Estimates, from a fitted model

ML-estimated lattice constant c [nm]:
Sr0.89K0.11Fe2As2 [I4/mmm] = 1.369
Rh3Tl2Se2 [R-3m] = 1.269
LaFe1.84Si2Ni0.16 [I4/mmm, no. 139] = 1.179
TbNIn5 [P4/mmm, no. 123] = 1.109
Co2Sr3Br2O5 [I4/mmm, no. 139] = 2.091
BaY0.24Gd0.76Mn2O5 [P4/nmm, no. 129] = 0.860
PdSr3H12S2O17 [P6_3/mmc, no. 194] = 0.962
copper lead fluoride CuPbF6 [R-3m, no. 166] = 1.318
Ba2MnAg1.054Cs0.8Se2O2 [I4/mmm, no. 139] = 2.057
Hf2InN [P63/mmc] = 1.452
cesium nickel sulfide CsNi2S2 [I4/mmm, no. 139] = 1.436
intermetallic Ho0.38Gd0.62RhIn5 [P4/mmm, no. 123] = 0.884
Gd2Mn0.75Ca2.25Cu9P7 [P-6, no. 174] = 0.4193
niobium hafnium arsenide Nb0.89Hf0.11As [I4_1md, no. 109] = 1.225
magnesium lutetium carbide Mg0.85Lu0.15C2 [P4_2/mnm, no. 136] = 0.625
ytterbium europium gallium germanide Yb0.05Eu0.95GaGe [I4/mmm, no. 139] = 0.942
CeAlSi0.33Ge0.67 [I4_1md, no. 109] = 1.574
thallium chromium molybdenum oxide TlCrMo2O8 [P-3m1, no. 164] = 0.710
NdCr2Si2C [P4/mmm] = 0.536
erbium iron oxide ErFeO5 [P4/mmm, no. 123] = 0.620
CaSi4Pd9 [I4/mcm, no. 140] = 0.798
PbNbEuNaO5 [P4/nmm, no. 129] = 1.103
Y5Ge1.64O1.36 [P6_3/mcm, no. 193] = 0.781
GdAsVO [P4/nmm, no. 129] = 0.952
Rb2CdTe2O6 [R-3m, no. 166] = 1.528
tantalum iron nickel sulfide Ta3Fe0.855Ni0.045S6 [P6_322, no. 182] = 1.240
Ta2.85B0.15Ru0.9S6 [P6_322, no. 182] = 1.254
Br3O [R-3, no. 148] = 0.795
TiSiAu2 [P4/mmm, no. 123] = 0.616
CrTeSe4 [I41/acd] = 1.384
rubidium barium tungsten oxide RbBa4W3O [I4/mcm, no. 140] = 0.925
Bi1.86Sb0.14YO4Br [P4/mmm] = 0.937